Surrogate-model predictions

TaN in P-6m2, Hf_Ta with a neighbouring V_Ta, WC-type by estimated r2SCAN => activation energy for migration 4.12 eV
wurtzite AlN, Hf on Al's site next to La on Al's site by ML-HSE06 => binding energy (positive if they attract) (Hf_Al(0) + La_Al(0) → Hf_Al–La_Al(0)) 0.38 eV
monoclinic HfO2, Ag_Hf-Sc_Hf pair by ML-predicted HSE06 => binding energy (attraction positive) for Ag_Hf(-1) + Sc_Hf(-1) → Ag_Hf–Sc_Hf(-2) 0.13 eV
germanium, Ga in place of one Ge atom paired with Te on the Ge site by surrogate HSE06 => complex binding energy with E_F at the valence band's top 0.83 eV
alpha-GaN, Sn replacing a Ga atom paired with a Fe atom at an interstitial site by ML-HSE06 => energy lowering upon pairing, Sn_Ga(+1) + Fe_i(+1) → Sn_Ga–Fe_i(+2) -0.59 eV
3C-SiC in F-43m, Be atom occupying a Si site paired with an extra, interstitial Cl atom by estimated HSE06 => binding energy evaluated at the conduction band's bottom 2.28 eV
hafnon, HfSiO4, Fe_i-K_i pair by ML-estimated HSE06 => binding energy (positive if they attract) (Fe_i(+2) + K_i(+1) → Fe_i–K_i(+3)) -0.56 eV
CoSi2 in Fm-3m, W(Si) diffusing via V(Si), fluorite-type by surrogate r2SCAN => migration barrier 2.35 eV
rutile TiO2, Ge_Ti substitutional defect directly beside substitutional Nb on the Ti site by estimated HSE06 => pair binding energy for a Fermi level at the host's own trapped hole's level -0.02 eV
rutile SnO2, interstitial Li next to an extra, interstitial Mn atom by estimated HSE06 => fixed-charge binding energy (q = +2) -0.06 eV
Hf0.5Zr0.5O2 in hafnia's polar orthorhombic form, with Hf and Zr in alternate (001) planes, B on Hf's site next to Cu on Zr's site by surrogate HSE06 => binding energy of the neutral pair 1.32 eV
bixbyite In2O3, Ba on In's site next to Cu on In's site by ML-HSE06 => fixed-charge binding energy (q = -2) 0.16 eV
monoclinic ZrO2 in P21/c, Sc substituting for Zr paired with an extra, interstitial Cl atom by ML-predicted HSE06 => neutral complex dissociation energy 2.43 eV
beta-Ga2O3 in C2/m, Si substituting for Ga and a single Te atom replacing O on neighbouring sites by ML-estimated HSE06 => energy gain upon Si_Ga(+1) + Te_O(0) → Si_Ga–Te_O(+1) -0.17 eV
InGaZnO4 in P2/m, In at a site normally held by Ga immediately neighbouring a single Zn atom replacing Ga, an ordered alloy by ML-estimated HSE06 => binding energy, neutral complex from neutral partners 0.07 eV
α-quartz SiO2, Cu interstitial paired with an O_i interstitial by surrogate HSE06 => binding energy in the neutral charge state 4.77 eV